Machine-learning estimates, not calculations

{"formula": "bulk 2H-WS2", "case": "substitutional Re on the W site directly beside one Si atom in place of a host S atom", "xc": "ML-HSE06", "remark": "shallow levels aren't counted", "energy of the 0/-1 transition below the conduction band bottom [eV]": 0.67}
{"formula": "rock-salt MgO", "case": "-1 state of Mg-site Fe with an adjacent Mg vacancy", "xc": "ML-estimated HSE06", "migration barrier [eV]": 2.26}
{"formula": "tetragonal ZrO2", "case": "As(Zr) diffusing via V(Zr) carrying total charge -3", "xc": "estimated r2SCAN", "long-range migration barrier [eV]": 3.16}
{"formula": "Hf0.5Zr0.5O2 in hafnia's polar orthorhombic form, with Hf and Zr in alternate (001) planes", "case": "B on Hf's site next to In on Zr's site", "xc": "ML-estimated HSE06", "stabilization energy of the pair in B_Hf(-1) + In_Zr(-1) → B_Hf–In_Zr(-2) [eV]": 0.17}